Throughout this document, values are a machine-learned model's estimates of what the named functional would produce, not calculations or measurements. Some random noise has been added.

The short answer is that the surrogate HSE neutral-pair binding energy (positive when the pair is more stable than its separate neutral parts) for one Bi atom in place of a host S atom directly beside a single N atom replacing S in single-layer MoS2 is 0.90 eV.
Based on surrogate HSE, the cluster binding energy (isolated neutral vacancy and dopants minus the neutral cluster) for a vacancy with one B and three Bi on neighbouring lattice sites in diamond cubic Si is estimated at 6.40 eV.
The E_bind for neutral defects (positive means attraction) for Sc on Al's site next to interstitial Fe in α-Al2O3 (R-3c), according to surrogate HSE, is 1.3 eV.
For the relaxed work of separation (impurity left on the energetically preferred surface) for Cd (0001) in contact with B-ended aluminium diboride-structured ScB2 (11-21) across an interface containing 11.9 atoms of N per square nanometre (remark: not checked against measurements), the surrogate r²SCAN value is 0.32 J/m2.
The solute segregation energy (energy with the dopant at its preferred interface site less that with it in the semiconductor) obtained with surrogate r²SCAN for the Nb_i defect at the junction of CaSi and Ge (001) (remark: an idealized interface) is about -1.3 eV.
Question: For a single Te4V defect in α-germanium after capturing one Mo atom in an interstitial position (remark: all defects neutral), what is the stepwise interstitial binding energy in surrogate HSE? Answer: 1.58 eV.
